Values estimated by a neural network for real and hypothetical materials

Q: What does ML-HSE06 give for Na2NbPN4 (space group I-4)?
A: The predicted energy gap including spin-orbit interaction is 3.77 eV.

Q: What does ML-HSE06 give for Ga2(SeO3)2(SeO4) (space group C2)?
A: The predicted energy gap including spin-orbit interaction is 5.45 eV.

Task: estimate the ML-HSE06+D3 result for Ge2Sb5Te5Pb3S5 (space group P-1).
Answer: predicted energy gap including spin-orbit interaction 0.52 eV

Q: What does ML-r2SCAN+rVV10 give for NdTiBi3 (space group Pbcm) (remark: 4f levels left out)?
A: The predicted energy gap including spin-orbit interaction is 0.00 eV.

Task: estimate the ML-r²SCAN result for YMg9Pt3 (space group C2/m).
Answer: predicted energy gap including spin-orbit interaction 0.00 eV

Task: estimate the ML-HSE06 result for Lu2Co(SeO4)2(TiO3)2 (space group P-1).
Answer: predicted energy gap including spin-orbit interaction 3.83 eV

Task: estimate the ML-HSE06 result for K3ScSe2 (space group C2/m).
Answer: predicted energy gap including spin-orbit interaction 0.55 eV

Q: What does ML-r2SCAN+rVV10 give for SrZnCl4 (space group I4_1/a)?
A: The predicted energy gap including spin-orbit interaction is 5.16 eV.